Properties predicted by machine learning for real and hypothetical materials (not simulated directly)

We ran ML-r2SCAN on Ca2Mn2Ni15 [R-3m] and found that its predicted bandgap energy is 0.00 eV.
When amorphous Zn56Si26Co18 oxide is calculated with ML-r2SCAN+rVV10 (remark: a learned potential made the glass), the E-modulus is 84 GPa.
We ran ML-r2SCAN on monoclinic Al8 Bi4 C12 Th3 [C2/c] and found that its high-frequency dielectric constant is 12.0.
When monoclinic O2 S1 Te1 Zr2 [C2/m] is calculated with ML-HSE06, the high-frequency dielectric constant is 7.28.
We ran ML-r2SCAN+rVV10 on monolayer GaTe contacted by AuIn2 (111) and found that its work of separation without relaxation is 0.33 J m-2.
When Sc3As2S [P-3m1] is calculated with ML-PBEsol, the resistivity ρ at 300 K is 15.9 micro-ohm cm.
We ran ML-r2SCAN on monoclinic Au1 Cs2 O4 P1 [C2/m] and found that its high-frequency dielectric constant is 2.86.
We ran ML-r2SCAN+U and HSE06 on CaMg3VO5 [R3m] and found that its high-frequency dielectric constant is 3.58.
We ran ML-r2SCAN+rVV10 on Sb2Te (0001)/V2O5 (001) (remark: this method failed a lab check) and found that its W_sep is 0.51 J m-2.
When a CoAl (110)/rock salt-type NaF (001) stack is calculated with ML-r2SCAN+rVV10 with HSE06 band edges, the electron Schottky barrier is 3.76 eV.
When a single cobalt impurity atom in alpha-Cr is calculated with ML-r2SCAN, the dissolution energy from the elemental solute is 0.55 eV.
When tetragonal Mg1 N2 Ti1 [I41/amd] is calculated with ML-r2SCAN, the effective mass of electrons is 0.31 m0.
We ran ML-HSE06 on Mg on the Ga site in rhombohedral Al1 Ga1 O3 [R32] (remark: further charges may be stable) and found that its ε(1+/0) − E_v is 0.51 eV.
When amorphous Hf51Zr19Si18Sr12 oxide is calculated with ML-r2SCAN with HSE06's shift (remark: a learned potential made the glass; this method failed a lab check), the predicted optical band gap (Tauc) is 5.52 eV.
When cubic Sc1 Te1(111) surface [Fm-3m] is calculated with ML-RPBE, the RPBE adsorption energy of N is -1.44 eV.
We ran ML-r2SCAN on tetragonal Mg5 Tl2 Zn1(110) surface [I4/mcm] and found that its surface energy σ is 0.57 J m-2.
When Dy on the Ca site in trigonal Ca1 Cu2 S2 [P-3m1] (in the growth that favours it most) is calculated with ML-r2SCAN with HSE06 band edges (remark: further charges may be stable), the ΔH_f (E_F = E_VBM + E_g/2) is 0.88 eV.
We ran an ML model of the study of adsorption in HSE06+D4 (starting from r2SCAN+rVV10's structures) on rhombohedral Mn8 Mo1 Sc3(11-20) surface [R3m] and found that its adsorption energy E_ads of CO calculated using HSE06 with the D4 dispersion correction is -2.88 eV.
When monoclinic C11H9AgCl4N2O2 [P21] is calculated with ML-r2SCAN+rVV10, the effective mass of electrons is 4.9 m0.
We ran ML-r2SCAN+rVV10 on orthorhombic Ga2 Se3 V1 [Pmmn] and found that its predicted bandgap energy is 0.16 eV.
We ran ML-r2SCAN on melt-quenched amorphous Te0.49Ge0.32Se0.19 (remark: a learned potential made the glass) and found that its DC dielectric constant is 20.0.
We ran ML-RPBE on tetragonal Al4 Ta2 Yb1(102) surface [I4/mmm] and found that its energy of adsorption of NH2 (GGA-RPBE) is -0.99 eV.
We ran an ML model of a dielectric-dependent hybrid + spin-orbit coupling on the β-Ga0.5Al1.5O3–β-Al0.5In0.25Ga1.25O3 heterointerface on β-Ga2O3(001) (remark: this method failed a lab check) and found that its valence band offset (β-Al1.5Ga0.5O3 relative to β-Al0.5In0.25Ga1.25O3) is -0.33 eV.
When the H vacancy in monoclinic C10H14Zn2Br2N4Se2 [P21/c] is calculated with ML-HSE06 (remark: further charges may be stable), the ε(0/1−) − E_v is 2.84 eV.